Thanks — so Rb2CuTe2SeCl16 has an ML-estimated total thermal conductivity of 0.377 W m⁻¹ K⁻¹, right?
The ML-estimated thermal conductivity of NdTi2AgO6 is on the order of 0.0148 W/(cm K).
GdF2 (RT): ML-estimated thermal conductivity = 5.3 W/(m K)